{"formula": "Na3HSe", "sg": "Pm-3m", "case": "at 300 K", "xc": "ML-r²SCAN+rVV10", "lattice thermal conductivity κ_pure of isotopically pure material [W/(m·K)]": 2.07}
{"formula": "K2TlGaO3", "sg": "C2/c", "case": "at 300 K", "xc": "ML-DFT-r2SCAN", "lattice thermal conductivity κ_pure of isotopically pure material [W/(m·K)]": 1.12}
{"formula": "BaInCl3", "sg": "P2_1/m", "case": "300 K", "xc": "ML-r²SCAN+rVV10", "lattice thermal conductivity κ_pure of isotopically pure material [W/(m·K)]": 0.58}
{"formula": "K2CdZn2S4", "sg": "C2/m", "case": "temperature: 300", "xc": "ML-r²SCAN+rVV10", "average lattice thermal conductivity κ_L at 300 K without isotope scattering (Boltzmann transport equation, r2SCAN) [W/(m·K)]": 1.24}
{"formula": "GeSiN5", "sg": "Cm", "case": "temperature: 300", "xc": "ML-r²SCAN+rVV10", "average lattice thermal conductivity κ_L at 300 K without isotope scattering (Boltzmann transport equation, r2SCAN) [W/(m·K)]": 29.4}
{"formula": "CsIn3Te9As9", "sg": "P1", "xc": "ML-DFT-r2SCAN", "average lattice thermal conductivity κ_L at 300 K without isotope scattering (Boltzmann transport equation, r2SCAN) [W/(m·K)]": 0.37}
{"formula": "Si3Ag10Ge3Se15", "sg": "R-3m", "case": "300 K", "xc": "ML-r²SCAN+rVV10", "lattice thermal conductivity κ_pure of isotopically pure material [W/(m·K)]": 0.33}
{"formula": "Sr2PdZrO6", "sg": "P2_1/c", "case": "300 K", "xc": "ML-DFT-r2SCAN", "lattice thermal conductivity κ_pure of isotopically pure material [W/(m·K)]": 3.8}
{"formula": "CuZn2O3", "sg": "Imm2", "case": "at 300 K", "xc": "ML-DFT-r2SCAN", "lattice thermal conductivity κ_pure of isotopically pure material [W/(m·K)]": 20.7}
{"formula": "Sr2CaMoO6", "sg": "Pmmn", "xc": "ML-DFT-r2SCAN", "average lattice thermal conductivity κ_L at 300 K without isotope scattering (Boltzmann transport equation, r2SCAN) [W/(m·K)]": 2.13}
{"formula": "ScNbNi2Sn2", "sg": "R3m", "case": "temperature: 300", "xc": "ML-DFT-r2SCAN", "average lattice thermal conductivity κ_L at 300 K without isotope scattering (Boltzmann transport equation, r2SCAN) [W/(m·K)]": 12.9}
{"formula": "AgNi2VS4", "sg": "P-42m", "case": "300 K", "xc": "ML-DFT-r2SCAN", "lattice thermal conductivity κ_pure of isotopically pure material [W/(m·K)]": 1.74}
{"formula": "Ce(PO4)Cl", "sg": "C2/m", "case": "temperature: 300", "xc": "ML-DFT-r2SCAN", "average lattice thermal conductivity κ_L at 300 K without isotope scattering (Boltzmann transport equation, r2SCAN) [W/(m·K)]": 2.86}
{"formula": "Sn2Te3", "sg": "P-1", "case": "300 K", "xc": "ML-DFT-r2SCAN", "lattice thermal conductivity κ_pure of isotopically pure material [W/(m·K)]": 0.40}
{"formula": "K2WMo2O10", "sg": "P2_12_12_1", "case": "300 K", "xc": "ML-r²SCAN+U", "lattice thermal conductivity κ_pure of isotopically pure material [W/(m·K)]": 0.86}
{"formula": "RbCeMgTe3", "sg": "Cmcm", "xc": "ML-r²SCAN+rVV10", "average lattice thermal conductivity κ_L at 300 K without isotope scattering (Boltzmann transport equation, r2SCAN) [W/(m·K)]": 1.12}
{"formula": "As4PSe3S14", "sg": "P2_1/c", "case": "300 K", "xc": "ML-r²SCAN+rVV10", "lattice thermal conductivity κ_pure of isotopically pure material [W/(m·K)]": 0.64}
{"formula": "Zn2WS4", "sg": "C2/c", "case": "at 300 K", "xc": "ML-r²SCAN+U", "lattice thermal conductivity κ_pure of isotopically pure material [W/(m·K)]": 3.7}
{"formula": "SrSeS2", "sg": "C2/c", "case": "300 K", "xc": "ML-r²SCAN+rVV10", "lattice thermal conductivity κ_pure of isotopically pure material [W/(m·K)]": 1.52}
{"formula": "RuTe2 (ruthenium ditelluride)", "sg": "P-6m2", "case": "300 K", "xc": "ML-r²SCAN+rVV10", "lattice thermal conductivity κ_pure of isotopically pure material [W/(m·K)]": 26.1}
{"formula": "Hf2ZrPd4Se4", "sg": "I-42m", "case": "300 K", "xc": "ML-DFT-r2SCAN", "lattice thermal conductivity κ_pure of isotopically pure material [W/(m·K)]": 4.1}
{"formula": "RbAuSe", "sg": "Cmcm", "case": "300 K", "xc": "ML-r²SCAN+rVV10", "lattice thermal conductivity κ_pure of isotopically pure material [W/(m·K)]": 0.88}
{"formula": "FrAg(NO3)2", "sg": "P-1", "case": "300 K", "xc": "ML-DFT-r2SCAN", "lattice thermal conductivity κ_pure of isotopically pure material [W/(m·K)]": 0.59}
{"formula": "Bi4GeTe6S", "sg": "P-3m1", "xc": "ML-r²SCAN+rVV10", "average lattice thermal conductivity κ_L at 300 K without isotope scattering (Boltzmann transport equation, r2SCAN) [W/(m·K)]": 1.03}
{"formula": "Ca4Th4Ta7NbO32", "sg": "R3m", "case": "at 300 K", "xc": "ML-DFT-r2SCAN", "lattice thermal conductivity κ_pure of isotopically pure material [W/(m·K)]": 1.70}
{"formula": "GaTe (gallium monotelluride)", "sg": "P-3m1", "case": "300 K", "xc": "ML-r²SCAN+rVV10", "lattice thermal conductivity κ_pure of isotopically pure material [W/(m·K)]": 10.2}
{"formula": "Y3MnGaSe7", "sg": "P6_3", "case": "300 K", "xc": "ML-DFT-r2SCAN", "lattice thermal conductivity κ_pure of isotopically pure material [W/(m·K)]": 1.08}
{"formula": "LiLu3O5", "sg": "Pna2_1", "case": "300 K", "xc": "ML-DFT-r2SCAN", "lattice thermal conductivity κ_pure of isotopically pure material [W/(m·K)]": 4.7}
{"formula": "Mg2AlSbN4", "sg": "Pmn21", "xc": "ML-DFT-r2SCAN", "average lattice thermal conductivity κ_L at 300 K without isotope scattering (Boltzmann transport equation, r2SCAN) [W/(m·K)]": 63}
{"formula": "MgSeO4 (magnesium selenate)", "sg": "I-4", "case": "300 K", "xc": "ML-DFT-r2SCAN", "lattice thermal conductivity κ_pure of isotopically pure material [W/(m·K)]": 2.20}
{"formula": "MnBaOTe", "sg": "P2_1/m", "case": "300 K", "xc": "ML-DFT-r2SCAN", "lattice thermal conductivity κ_pure of isotopically pure material [W/(m·K)]": 2.48}
{"formula": "Th3Ni4Bi2Sb2", "sg": "I-42m", "case": "300 K", "xc": "ML-DFT-r2SCAN", "lattice thermal conductivity κ_pure of isotopically pure material [W/(m·K)]": 2.90}